Surrogate-model predictions

* monoclinic ZrO2 in P21/c, Nb atom occupying a Zr site paired with Se in place of one O atom: ML-predicted HSE06 pair binding energy for a Fermi level at the host's own trapped hole's level -0.47 eV